Approximate values from a learned model for real and hypothetical materials

Ca12Fe7O24Sc (#5) by ML-r2SCAN+U → energy offset ΔE to the next same-spin valence band 0.020 eV
SnMnMoO6 (P42nm) by ML-r2SCAN+U → energy offset ΔE to the next same-spin valence band 0.040 eV